Within ML-OFR2, cobalt platinum germanide (CoPtGe₂) in P6̄m2, hexagonal is found to have a formation energy of -0.3 eV per atom.

Within ML-r²SCAN+U, Cs2LiCrO4 in Cc is found to have a mean electron effective mass of 13 electron masses.

Within ML-DFT-r2SCAN, Sm₅O₅(O₂)₃ in Cm, monoclinic is found to have a formation energy of -2.9 eV per atom.

A (310)-oriented surface of lanthanum yttrium oxide (LaY₇O₁₂) in C2/c, monoclinic (from the bulk band edges) was studied in ML-DFT-HSE06, where its ionization potential equals 6.5 eV.